# Values estimated by a neural network for real and hypothetical materials

PtF4 (Fdd2), (110) surface, from the bulk band edges
functional: ML-DFT-r2SCAN
ionization energy: 9.38 eV

glassy B36Co36Zr28
functional: ML-DFT-r2SCAN
remark: a learned potential made the glass; the modulus is about 15% above a fully relaxed glass's
Young's modulus: 177 GPa

Mg2Al3B10 (P6/mmm), (11-22) surface
functional: ML-DFT-r2SCAN
work function: 4.07 eV

KPuO2(NiO3) (P63/mmc)
functional: ML-DFT-r2SCAN
remark: without LO-TO splitting
top optical phonon: 833 cm-1

95.3SiO2–4.7La2O3 glass (mol%)
functional: ML-DFT-HSE06
remark: a learned potential made the glass
estimated gap with tail states: 6.06 eV

MoAlSi (P4/nmm), (001) surface
functional: ML-RPBE
adsorption energy of O by RPBE: -0.99 eV

91.3HfO2–8.7P2O5 glass (mol%)
functional: ML-r2SCAN with HSE06's shift
remark: a learned potential made the glass; this method failed a lab check
estimated Tauc gap: 5.65 eV

Ca2ScZrBi4 (P2/m), (100) surface
functional: ML-r2SCAN+rVV10
work function: 4.16 eV

BaC2B2O8 (Pnma), (210) surface
functional: ML-DFT-r2SCAN
surface energy: 0.41 J/m2

GaAl3O6 (Pc), interstitial Ca
functional: an ML model of the study of a defect (r2SCAN, against HSE06's band edges, with one trapped carrier's self-interaction removed)
remark: further charges may be stable
defect's formation energy in mid-gap, under the growth that favours it: 6.59 eV

Nb2CS2/1L-SnSe contact
functional: ML-r2SCAN+rVV10
unrelaxed work of separation: 0.43 J/m²

R-3m PtCoO2(01-12) on Ia-3 Dy2O3(110)
functional: ML-r2SCAN+rVV10
remark: this method failed a lab check
work of separation: 1.34 J/m²